# Estimates from a network trained on simulations

Q: What does ML-r2SCAN+rVV10 give for single-layer TiS$_{3}$ supported on Hf(0001)?
A: The rigid work of separation is 6.5 J/m^2.

Q: What does ML-r2SCAN+rVV10 give for single-layer GaS supported on Ti(0001)?
A: The rigid work of separation is 6.0 J/m^2.